Machine-learning estimates, not calculations

Within ML-estimated r²SCAN+rVV10, Ti$_{3}$AlC$_{2}$(0001) grown on NaMgF$_{3}$(010) (remark: this method failed a lab check: work of separation) is found to have a separation work of 1.11 J/m².
ScNi$_{2}$(110) grown on NbTe$_{4}$(100) was studied in ML-estimated r²SCAN+rVV10, where its separation work equals 2.21 J/m².
Bi(0001) grown on CoSi$_{2}$(110) was studied in ML-estimated r²SCAN+rVV10, where its separation work equals 1.06 J/m².
V$_{3}$B$_{2}$(110) grown on HfH$_{2}$(112) was studied in ML-estimated r²SCAN+rVV10, where its separation work equals 3.46 J/m².
Within ML-estimated r²SCAN+rVV10, SnO$_{2}$(100) grown on ScN(100) is found to have a separation work of 1.53 J/m².
Pd(111) on a ReB$_{2}$(10$\bar{1}$0) substrate was studied in ML-estimated r²SCAN+rVV10 (remark: this method has passed no lab check, and failed one on pairs that react), where its ideal work of separation (W$_{sep}$) equals 4.58 J/m².
Ti$_{2}$Se(100) grown on PdGe(111) was studied in ML-estimated r²SCAN+rVV10, where its separation work equals 2.77 J/m².
La(001) on a Ta-ended Ta$_{2}$AlC(0001) substrate was studied in ML-estimated r²SCAN+rVV10 (remark: this method has passed no lab check, and failed one on pairs that react), where its ideal work of separation (W$_{sep}$) equals 2.9 J/m².
Within ML-estimated r²SCAN+rVV10, LiZn(110) grown on ThSe(100) is found to have a separation work of 1.02 J/m².
RuAl(110) on a rutile-type TiO$_{2}$(110) substrate was studied in ML-estimated r²SCAN+rVV10 (remark: this method failed a lab check: a work of adhesion's change between two substrates), where its ideal work of separation (W$_{sep}$) equals 1.64 J/m².
Within ML-estimated r²SCAN+rVV10, Pnnm Zr2Se(100) on Pm-3m PdCu3(110) is found to have a separation work of 2.4 J/m².
NiAl(110) grown on Ta(100) was studied in ML-estimated r²SCAN+rVV10, where its separation work equals 3.7 J/m².
Co$_{2}$AlSi$_{2}$(01$\bar{1}$1) grown on cubic C(111) was studied in ML-estimated r²SCAN+rVV10 (remark: this method failed a lab check: work of separation), where its separation work equals 4.5 J/m².
Within ML-estimated r²SCAN+rVV10, Fm-3m Pd(111) on Pm-3m BaNbO3(111) is found to have a separation work of 3.85 J/m².
Within ML-estimated r²SCAN+rVV10, OsP$_{2}$(001) grown on TiO$_{2}$(101) [I4$_{1}$/amd] is found to have a separation work of 1.15 J/m².
Within ML-estimated r²SCAN+rVV10, Fd-3m LaNi2(100) on I4/mmm Na4OI2(001) (remark: this method failed a lab check: work of separation) is found to have a separation work of 0.4 J/m².
Within ML-estimated r²SCAN+rVV10, P6/mmm SrPd5(10-10) on P63/mmc PdTe(10-10) is found to have a separation work of 2.22 J/m².
Pm-3m CsCl(110) on I4/m Ba2CaWO6(110) was studied in ML-estimated r²SCAN+rVV10, where its separation work equals 0.54 J/m².
SrMg$_{2}$As$_{2}$(0001) grown on Mg$_{4}$Nb$_{2}$O$_{9}$(0001) was studied in ML-estimated r²SCAN+rVV10, where its separation work equals 1.12 J/m².
Within ML-estimated r²SCAN+rVV10, Ta$_{2}$B(001) grown on cubic CuI(100) (remark: this method failed a lab check: work of separation) is found to have a separation work of 2.02 J/m².
Within ML-estimated r²SCAN+rVV10, ThN(100) grown on PrOI(001) (remark: this method failed a lab check: work of separation) is found to have a separation work of 0.48 J/m².
Within ML-estimated r²SCAN+rVV10, Ru(0001) on a CaO(110) substrate (remark: this method failed a lab check: a work of adhesion's change between two substrates) is found to have an ideal work of separation (W$_{sep}$) of 1.62 J/m².
Cs$_{2}$O(0001) grown on c-BN(110) was studied in ML-estimated r²SCAN+rVV10, where its separation work equals 0.65 J/m².
Au(001) on a N-ended Ti$_{3}$AlN(111) substrate was studied in ML-estimated r²SCAN+rVV10 (remark: this method has passed no lab check, and failed one on pairs that react), where its ideal work of separation (W$_{sep}$) equals 2.48 J/m².